Machine-learning estimates, not calculations

h-BN [P63/mmc], Si on B's site next to interstitial Ni by ML-DFT-HSE06 → association energy (positive means attraction) for Si_B (q = +1) + Ni_i (q = 0) -> (Si_B–Ni_i) (q = +1) 0.79 eV